Wherever a method is named below, the value is a machine-learned estimate of what it would give, not a calculation or measurement. Some random noise has been added.

For Mg(0001) bonded to rock salt-type LiF(110) with 6.4 atoms/nm² of F in between (remark: not checked against measurements), the ML-r2SCAN relaxed work of separation is 0.45 J/m2.
For Ag(001) on Ti-ended Mn5Si3-type Ti5Si3(0001) with 5.2 atoms/nm² of Cl where the two meet (remark: not checked against measurements), the ML-r2SCAN work of adhesion (energy per area to part the interface into relaxed surfaces, leaving the impurity where the energy is lower) is 0.4 J/m2.
Question: For Ru(0001) on spinel-type MgGa2O4(001) with H at 0.86 monolayer coverage where the two meet (remark: this method failed a lab check: a work of adhesion's change between two substrates), what is the relaxed separation work in ML-r2SCAN+rVV10? Answer: 0.40 J/m2.
In this work, the relaxed interfacial work of separation for Mo(110)/ZrN(110) (rock salt structure) with a sheet density of 1.2e15 B atoms per cm² between film and substrate (remark: not checked against measurements) at the ML-r2SCAN level is 3.86 J/m2.
With the ML-r2SCAN functional, the relaxed separation work for Au(111) in contact with AlF3(11-20) (rhombohedral trifluoride structure) across an interface containing a sheet density of 3.6e14 S atoms per cm² (remark: not checked against measurements) works out to 0.23 J/m2.
ML-r2SCAN puts the relaxed adhesion energy (work per area to split the interface, minimized over which surface keeps the impurity) for the Al(111)/SrF2(110) (fluorite structure) stack with 9.9e14 B atoms per square centimetre between the layers (remark: not checked against measurements) at about 0.5 J/m².
